These calculated values have been blurred a little, so none is exact

approximate HSE06 predicts that the barium-indium pair (Ba_Hf–In_Hf) in monoclinic HfO2 (No. 14) (remark: the host may rearrange around Ba_Hf–In_Hf(0); the host may rearrange around Ba_Hf(+1); a lower state of Ba_Hf(+1) may be missing) has a binding energy (positive if they attract) (Ba_Hf(+1) + In_Hf(-1) → Ba_Hf–In_Hf(0)) of 0.69 eV.
approximate HSE06 gives the indium-silicon pair (In_Si–Si_i) in c-Si a binding energy (positive if they attract) (In_Si(-1) + Si_i(+1) → In_Si–Si_i(0)) of 1.3 eV.
approximate HSE06 gives a vacancy of In next to interstitial H in bixbyite In2O3 (Ia-3) a binding energy (positive if they attract) (between neutral defects) of 2.18 eV.